Values estimated by a neural network for real and hypothetical materials (not calculations).

formula; method; remark; static dielectric constant
amorphous SnWZnOx (Sn:W:Zn = 51:29:20); ML-r2SCAN; a learned potential made the glass; 14
amorphous Al64La28Hf8 oxide; ML-r2SCAN; a learned potential made the glass; 14
amorphous HfAlSiOx (Hf:Al:Si = 67:25:8); ML-r2SCAN; a learned potential made the glass; 15
amorphous Al36Pt35W29 oxynitride with 10% N; ML-r2SCAN; a learned potential made the glass; 11
amorphous BTiOx (B:Ti = 83:17); ML-r2SCAN; a learned potential made the glass; 5.2
amorphous NbZrOx (Nb:Zr = 93:7); ML-r2SCAN; a learned potential made the glass; 24
amorphous Ge69In25Te6; ML-r2SCAN; a learned potential made the glass; 27
amorphous NbTiLaOx (Nb:Ti:La = 41:31:28); ML-r2SCAN; a learned potential made the glass; 25
amorphous Hf44Al38Si11Y7 oxynitride with 18% N; ML-r2SCAN; a learned potential made the glass; 14
amorphous AlTaKMgOx (Al:Ta:K:Mg = 72:17:6:5); ML-r2SCAN; a learned potential made the glass; 10
amorphous HfAlGaOx (Hf:Al:Ga = 39:39:22); ML-r2SCAN; a learned potential made the glass; 13
amorphous Sn–In–Sb (52 at.% Sn, 13 at.% In and 35 at.% Sb); ML-r2SCAN; a learned potential made the glass; 31